Ni3TiO5 (space group P63/mmc)
functional: ML-r2SCAN+U
largest atomic moment: 1.62 μB

HfV5O10 (space group P1)
functional: ML-r2SCAN+U
largest atomic moment: 1.58 μB